Cmcm ZrSi(001) on R-3 In6WO12(0001) / ML-r²SCAN+rVV10 (remark: this method failed a lab check) / work of separation: 1.86 J/m²
BaF2(110) [Fm-3m]/MgO(100) [Fm-3m], fit 2 / ML-r²SCAN+rVV10 (remark: this method failed a lab check) / work of separation: 0.44 J/m²